Machine-learning estimates, not calculations

a tetragonal Zr3GeO8(101)/foordite SnNb2O6(100) stack was studied in ML-estimated r2SCAN+rVV10, where its interface separation energy equals 1.23 J/m².
Within ML-estimated r2SCAN+rVV10, R-3m B6As(0001) on Fm-3m ZrO2(111) is found to have an interface separation energy of 2.4 J/m².
Within ML-estimated r2SCAN+rVV10, a trigonal Mg3Sb2(0001)/cubic AlAs(111)A stack is found to have an interface separation energy of 1.1 J/m².
a hexagonal AlB2(0001)/MgCu2-type HfMo2(111) stack was studied in ML-estimated r2SCAN+rVV10, where its interface separation energy equals 6.22 J/m².
Within ML-estimated r2SCAN+rVV10, a rhombohedral InSe(0001)/4H SiC(0001)B stack is found to have an interface separation energy of 0.58 J/m².
Within ML-estimated r2SCAN+rVV10, a bct In(101)/cubic AuZn(100) stack is found to have an interface separation energy of 1.72 J/m².
Within ML-estimated r2SCAN+rVV10, the Ti-terminated CaTiO3(010)/Tl(0001) interface (remark: this method failed a lab check: a work of adhesion's change between two substrates) is found to have a work of interfacial separation per unit area of 0.58 J/m².
an orthorhombic NiSi(011)/hexagonal CuS(0001) stack was studied in ML-estimated r2SCAN+rVV10, where its interface separation energy equals 1.81 J/m².